Approximate values from a learned model for real and hypothetical materials:

Within ML-DFT (r2SCAN), the (100) facet of Y3Hf2Zr2N6 (Imm2) is found to have a surface energy of 1.44 J/m². Within ML-r²SCAN+rVV10, the (10-14) facet of Sb2SeCl (R-3m) is found to have a surface energy of 0.22 J/m².